Rough figures, taken from calculations and perturbed at random.

Checked the approximate r2SCAN segregation energy (from the interior of Si0.75Ge0.25) for F as an interstitial at the interface of Si0.75Ge0.25 on Si(001) (1.69×10¹⁴ per cm²) (remark: the alloy is an ordered stand-in) and got 0.00 eV.
Estimated segregation energy from the bulk for Ga_i in the a-Ti0.50Ge0.50 layer of a contact to Ge (site 1, coordination shell of 4 Ge, sample #4) (approximate HSE06+SOC): 0.31 eV.
According to approximate r2SCAN, the lowest energy found relative to the nearest pair (charge +2, 4.52 Å apart) for a defect pair of a substitutional Sb dopant and a substitutional P dopant (Sb(Si)–P(Si)) in diamond cubic elemental silicon (Fd-3m, #227) equals -0.3 eV.
The electron barrier from the first layer into the second obtained with approximate HSE06+SOC for the interface of Al0.875Ga0.125As with AlAs0.9375Sb0.0625, (001) orientation, at the in-plane lattice constant of GaAs is about -0.27 eV.
For a defect pair of H in an interstitial position and F in an interstitial position (H(i)–F(i)) in alpha-quartz silicon(IV) oxide, the metastable transition level above valence band (-1/-2) at the approximate HSE06 level of theory is about 5.41 eV.
For a defect pair of a N-on-O substitution and an Al-on-Si substitution (N(O)–Al(Si)) in hafnon (hafnium(IV) silicate) (remark: Al_Si–N_O(+4) has rearranged away from the named sites), the approximate HSE06 transition level above valence band (+4/+3) is 1.67 eV.
In the case of a bilayer with Mo0.5W0.5Se2 on top of MoSe2 (remark: this method failed a lab check: barrier for holes), the hole barrier from the lower sheet into the upper from approximate r2SCAN+rVV10 with HSE06 band edges is -0.25 eV.
In the approximate r2SCAN description of Mo migration by the vacancy mechanism in Rh (Fm-3m, fcc, on Rh's site, paired with a vacancy of Rh), the vacancy formation energy is about 2.07 eV.
If you need the hole barrier from the lower sheet into the upper for a bilayer with PdS2 on top of ZrSe2 (remark: this method failed a lab check: barrier for holes), approximate r2SCAN+rVV10 with HSE06 band edges gives about 0.4 eV.
